Mo₃Si(321) (Pm3̄n, #223) / ML-r2SCAN meta-GGA / surface formation energy: 2.98 J m-2
Y₂Ta₆Mn₄Fe₁₁(213̄0) (P6₃/mmc, #194) / ML-r2SCAN meta-GGA / surface formation energy: 2.45 J m-2
SeCoGa₄(110) (I4/m, #87) / ML-r2SCAN meta-GGA / surface formation energy: 0.47 J m-2
SrMg₂FeH₈(101̄0) (P3̄m1, #164) / ML-r2SCAN meta-GGA / surface formation energy: 0.58 J m-2
DyYS₃(100) (Pnma, #62) / ML-r2SCAN+rVV10 / surface formation energy: 0.95 J m-2
CsSiH3 (Pnma), (001) surface / ML-r2SCAN meta-GGA / surface formation energy: 0.12 J m-2
Ca₂Fe₃Cl(011̄2) (R3̄m, #166) / ML-r2SCAN meta-GGA / surface formation energy: 0.79 J m-2
Ni₃Pb₂Se₂(101̄4) (R3̄m, #166) / ML-r2SCAN meta-GGA / surface formation energy: 0.53 J m-2
Zr₃Ir₄(213̄1) (R3̄, #148) / ML-r2SCAN meta-GGA / surface formation energy: 1.99 J m-2
Mn₆AlZn₃OsPt₃(201̄) (C2/m, #12) / ML-r2SCAN meta-GGA / surface formation energy: 1.69 J m-2
LaPt₂Si₂(001) (I4/mmm, #139) / ML-r2SCAN meta-GGA / surface formation energy: 1.50 J m-2
BaPb₂Se₃(110) (Immm, #71) / ML-r2SCAN+rVV10 / surface formation energy: 0.41 J m-2
Cs₂BaBr₄(116) (I4/mmm, #139) / ML-r2SCAN meta-GGA / surface formation energy: 0.13 J m-2
Pd₅MgSe(100) (P4/mmm, #123) / ML-r2SCAN meta-GGA / surface formation energy: 1.28 J m-2
Ta₉GeC₂Se₄(112̄0) (P3m1, #156) / ML-r2SCAN meta-GGA / surface formation energy: 1.32 J m-2
tilasite (CaMg(AsO₄)F), (110) surface plane / ML-r2SCAN meta-GGA / surface formation energy: 0.89 J m-2
Mg₂RhH₅(001) (P4/nmm, #129) / ML-r2SCAN meta-GGA / surface formation energy: 0.60 J m-2
SrNiC(001) (P4/nmm, #129) / ML-r2SCAN meta-GGA / surface formation energy: 0.42 J m-2
YMgPd₂(111) (Fm3̄m, #225) / ML-r2SCAN meta-GGA / surface formation energy: 1.24 J m-2
anti-Th3P4-type La₄Sb₃(211) / ML-r2SCAN meta-GGA / surface formation energy: 0.89 J m-2
Zn₈Ga₄Si₄BiP₁₅(1̄11) (P1, #1) / ML-r2SCAN meta-GGA / surface formation energy: 0.81 J m-2
K₂CdZrO₄(001) (P2/m, #10) / ML-r2SCAN+rVV10 / surface formation energy: 0.76 J m-2
Ba₂Zn₂As₃(111) (C2/m, #12) / ML-r2SCAN meta-GGA / surface formation energy: 0.51 J m-2
CoGa₃(BO₃)₄(011) (P1̄, #2) / ML-r2SCAN meta-GGA / surface formation energy: 1.11 J m-2